Approximate values: calculated results with some random noise added.

Approximate hybrid DFT (HSE06) puts the association energy for neutral pair from neutral constituents (positive = bound) for a substitutional La impurity at the Hf site next to a substitutional Y impurity at the Hf site (La_Hf–Y_Hf) in HfO2 (Pca2_1, orthorhombic) at about 1.0 eV.
In the approximate hybrid DFT (HSE06) description of a substitutional Ge impurity at the La site next to a substitutional Si impurity at the La site (Ge_La–Si_La) in hexagonal La2O3 (P-3m1, trigonal), the association energy for neutral pair from neutral constituents (positive = bound) is about 2.80 eV.
As for a substitutional Zr impurity at the Hf site next to interstitial Cu (Zr_Hf–Cu_i) in baddeleyite-type HfO2, the association energy for neutral pair from neutral constituents (positive = bound) with approximate hybrid DFT (HSE06) comes out at about -0.39 eV.
For In on Si's site next to interstitial Fe in diamond cubic Si (Fd-3m), we find the approximate hybrid DFT (HSE06) association energy for neutral pair from neutral constituents (positive = bound) to be about 1.26 eV.
Checked the approximate hybrid DFT (HSE06) association energy for neutral pair from neutral constituents (positive = bound) for a substitutional O impurity at the N site next to interstitial F (O_N–F_i) in GaN (remark: F_i can rearrange into a lower defect) and got about 3.2 eV.
Using approximate hybrid DFT (HSE06), we find that the association energy for neutral pair from neutral constituents (positive = bound) for a substitutional N impurity at the S site next to a substitutional Ti impurity at the Mo site (N_S–Ti_Mo) in 2H-MoS2 is about 0.32 eV.
Density functional theory with approximate hybrid DFT (HSE06) puts the association energy for neutral pair from neutral constituents (positive = bound) for a substitutional C impurity at the N site next to interstitial H (C_N–H_i) in AlN at 4.54 eV.
Approximate hybrid DFT (HSE06) association energy for neutral pair from neutral constituents (positive = bound) for a substitutional Cl impurity at the Te site next to a missing Cd atom (Cl_Te–V_Cd) in CdTe: 2.04 eV.
When a substitutional N impurity at the O site next to a missing Al atom (N_O–V_Al) in rhombohedral perovskite AlLaO3 is treated with approximate hybrid DFT (HSE06), the association energy for neutral pair from neutral constituents (positive = bound) is about 4.03 eV.
The approximate hybrid DFT (HSE06) result for the association energy for neutral pair from neutral constituents (positive = bound) of Li on Al's site next to a vacancy of N in wurtzite AlN (P63mc) is about 5.46 eV.
Approximate hybrid DFT (HSE06) | a missing O atom next to interstitial H (V_O–H_i) in ZrHfO4 (Pc, monoclinic, an ordered alloy) (remark: the atom fills the vacancy) | association energy for neutral pair from neutral constituents (positive = bound) | about 2.65 eV
Applied to a substitutional Sn impurity at the Ga site next to a substitutional Zn impurity at the Ga site (Sn_Ga–Zn_Ga) in beta-Ga2O3 (C2/m, monoclinic), approximate hybrid DFT (HSE06) gives the association energy for neutral pair from neutral constituents (positive = bound) as about 3.98 eV.
